Ge<sub>15</sub>H<sub>9</sub>Br<sub>3</sub>P<sub>2</sub>O<sub>4</sub>S (P-1)
functional: ML-r2SCAN+rVV10
effective hole mass: 2.0 m_0

MnZn<sub>3</sub>S<sub>4</sub> (Pmn2<sub>1</sub>)
functional: ML-r2SCAN meta-GGA
effective hole mass: 1.8 m_0

ZrMgAg<sub>2</sub>H<sub>8</sub> (I-4)
functional: ML-r2SCAN meta-GGA
effective hole mass: 0.8 m_0

ordered Cs<sub>1.5</sub>Na<sub>0.5</sub>BeF<sub>4</sub> (P-3m1)
functional: ML-r2SCAN meta-GGA
effective hole mass: 17 m_0

Cr<sub>2</sub>NaS<sub>3</sub> (P-3m1)
functional: ML-r2SCAN meta-GGA
effective hole mass: 2.9 m_0

TlAlCaI<sub>8</sub> (C2/m)
functional: ML-r2SCAN+U+rVV10
effective hole mass: 1.8 m_0

C<sub>13</sub>H<sub>10</sub>BrSeO<sub>2</sub> (C2/c)
functional: ML-r2SCAN+rVV10
effective hole mass: 6 m_0

Na<sub>6</sub>KCs<sub>2</sub>Te<sub>3</sub>H<sub>3</sub> (P-1)
functional: ML-r2SCAN+rVV10
effective hole mass: 2.7 m_0

Pa4In3Se2O20 (P-1)
functional: ML-r2SCAN meta-GGA
effective hole mass: 6 m_0

C12H18Br4 (Cc)
functional: ML-r2SCAN+rVV10
effective hole mass: 7 m_0

CaFe<sub>2</sub>O<sub>7</sub>Ga<sub>2</sub> (R32)
functional: ML-r2SCAN+U
effective hole mass: 9 m_0

BiPO<sub>3</sub> (R-3)
functional: ML-r2SCAN+rVV10
effective hole mass: 0.8 m_0